Surrogate-model predictions

[ML-r²SCAN+rVV10] hexagonal Cd(0001) grown on tetragonal Ba2SnO4(001) (remark: this method failed a lab check: work of separation): work of separation W_sep = 0.6 J/m^2
[ML-r²SCAN+rVV10] orthorhombic ScSi(111) grown on rhombohedral Ti2O3(01-12): work of separation W_sep = 1.7 J/m^2